ML-DFT-r2SCAN gives the (011) facet of Bi13 La3 O48 Ti12 (space group P1) an ionization potential of 5.98 eV.